Estimated by a model fitted to DFT

Fm-3m VN(100) on top of F-43m YPtSb(100) | surrogate r²SCAN+rVV10 (remark: this method failed a lab check: work of separation) | work of separation: 1.55 J m-2
I-42d SiO2(110) on top of P-3m1 MgBe2N2(10-11) | surrogate r²SCAN+rVV10 | work of separation: 1.57 J m-2
P42/nmc ZrO2(101) on top of F-43m ScPtSb(110) | surrogate r²SCAN+rVV10 | work of separation: 1.46 J m-2
Pmmn Cu3Al(001) on Pm-3m KZnF3(100) | surrogate r²SCAN+rVV10 (remark: this method failed a lab check: work of separation) | work of separation: 1 J m-2